Estimated by a model fitted to DFT

surrogate r²SCAN+rVV10 run on YGa2(10-11) grown on Cs2O(0001) (remark: this method failed a lab check: work of separation) finished: work of separation (WoS) = 0.47 J/m²
surrogate r²SCAN+rVV10 run on LaCuO2(01-12) grown on Ca3WO6(10-1) finished: work of separation (WoS) = 1.44 J/m²